Estimated by a model fitted to DFT

1. Pm-3m TiIr3 (111) with a C2/m NbTe2 (20-1) overlayer: ML-r2SCAN+rVV10 ideal work of separation (W_sep) 1.86 J/m^2
2. P63/mmc LaSeF (10-14) with a P-6m2 ZrTe (10-10) overlayer: ML-r2SCAN+rVV10 (remark: this method failed a lab check: work of separation) ideal work of separation (W_sep) 0.38 J/m^2
3. Pnma Ir2Si (010) with a Fd-3m LaPt2 (110) overlayer: ML-r2SCAN+rVV10 ideal work of separation (W_sep) 3.66 J/m^2
4. P42/mnm ZnF2 (110) with a P-4m2 InGaSb2 (100) [zincblende (110)] overlayer: ML-r2SCAN+rVV10 ideal work of separation (W_sep) 0.39 J/m^2